Surrogate-model predictions

- baddeleyite-type hafnium oxide, W replacing Hf adjacent to the Mn interstitial (W_{Hf}–Mn_{i}): ML-estimated HSE06 binding energy of the complex for W_{Hf}[2+] + Mn_{i}[+] ⇌ (W_{Hf}–Mn_{i})[3+] (energy cost of separating the pair) 0.09 eV